Neural-network predictions for possibly hypothetical materials (not first-principles results).

La4SnSbN [Immm] by ML-r²SCAN+rVV10 -> resistivity times mean free path along best axis 26.4 ×10⁻¹⁶ Ω m²
tetragonal CrGa [No. 123] by ML-r²SCAN -> resistivity times mean free path along best axis 13.6 ×10⁻¹⁶ Ω m²
orthorhombic CuPd6Al5 [No. 65] by ML-r²SCAN -> resistivity times mean free path along best axis 8.5 ×10⁻¹⁶ Ω m²
tetragonal HfZrGaPt [No. 99] by ML-r²SCAN -> resistivity times mean free path along best axis 11.9 ×10⁻¹⁶ Ω m²
tetragonal SrHfSc4Rh6 [No. 123] by ML-r²SCAN -> resistivity times mean free path along best axis 16.1 ×10⁻¹⁶ Ω m²
MgIr2Al2 [I4/mmm] by ML-r²SCAN -> resistivity times mean free path along best axis 14.6 ×10⁻¹⁶ Ω m²
rhombohedral Cu7BiF12 [No. 148] by ML-r²SCAN -> resistivity times mean free path along best axis 69 ×10⁻¹⁶ Ω m²
hexagonal Ti6BAs2 [No. 189] by ML-r²SCAN -> resistivity times mean free path along best axis 16.6 ×10⁻¹⁶ Ω m²
hexagonal SrPt3AuLi [No. 191] by ML-r²SCAN -> resistivity times mean free path along best axis 11.7 ×10⁻¹⁶ Ω m²
tetragonal Ir4Zn3 [No. 139] by ML-r²SCAN -> resistivity times mean free path along best axis 8.9 ×10⁻¹⁶ Ω m²
monoclinic Sc2Pt5 [No. 12] by ML-r²SCAN -> resistivity times mean free path along best axis 15.3 ×10⁻¹⁶ Ω m²
tetragonal Sr12Sn4N3 [No. 123] by ML-r²SCAN -> resistivity times mean free path along best axis 41.9 ×10⁻¹⁶ Ω m²
rhombohedral Ca2PtZn16 [No. 160] by ML-r²SCAN -> resistivity times mean free path along best axis 15.6 ×10⁻¹⁶ Ω m²
TaRuRh [P63/mmc] by ML-r²SCAN -> resistivity times mean free path along best axis 9.4 ×10⁻¹⁶ Ω m²
orthorhombic Ni3Hg2Ge2Rh [No. 69] by ML-r²SCAN -> resistivity times mean free path along best axis 10.7 ×10⁻¹⁶ Ω m²
tetragonal La4Sb8Mo7P6 [No. 79] by ML-r²SCAN+rVV10 -> resistivity times mean free path along best axis 33.5 ×10⁻¹⁶ Ω m²